Properties predicted by machine learning

CuPd₄Sb₂ (space group P4/mmm) by ML-DFT (r2SCAN) -> ω_p 6.05 eV
a-Ge–Sb–Te (20 at.% Ge, 34 at.% Sb and 46 at.% Te) by ML-r2SCAN+rVV10 (remark: a learned potential made the glass) -> formation energy 0.06 eV/atom
amorphous Se67La33 oxynitride with 28% N by ML-DFT (r2SCAN) (remark: a learned potential made the glass) -> predicted electronic band gap taking tail states into account 2.51 eV
a-La₀.₄₂Hf₀.₃₄Ta₀.₂₄Ox by ML-r2SCAN+rVV10 (remark: a learned potential made the glass) -> formation energy -3.61 eV/atom
P4/mmm MnPt(001) on Pca21 Bi2MoO6(110) by ML-r2SCAN+rVV10 (remark: this method failed a lab check) -> W_sep 1.62 J/m^2
film of MgCl₂(0001) on Cr₃C₂(001) by ML-r2SCAN+rVV10 (remark: this method failed a lab check) -> W_sep 0.42 J/m^2
Fe₄USi₄ (space group I4₁/acd) by ML-DFT (r2SCAN) -> enthalpy of formation -0.31 eV/atom
HfCrAgS₄ (space group P2/m), Ag interstitial (Agᵢ), under the most favorable growth conditions for the defect by ML-r2SCAN+rVV10 with HSE06 band edges (remark: further charges may be stable) -> ΔH_f (E_F = E_VBM + E_g/2) 0.39 eV
Ga₁₅Mg₄Ca₈As₃ (space group Cm) by ML-DFT (r2SCAN) -> predicted energy gap 0.00 eV
monolayer GaSe on VTe2 by ML-r2SCAN+rVV10 with HSE06 band edges (remark: this method failed a lab check) -> barrier height Φ_Bn 1.42 eV
Co₉Nb₂Hf (space group R-3m) by ML-DFT (r2SCAN) -> predicted energy gap 0.00 eV
Zn₆Ga₄Si₆Ni₄Pt₁₅ (space group P3m1) by ML-DFT (r2SCAN) -> ω_p 4.10 eV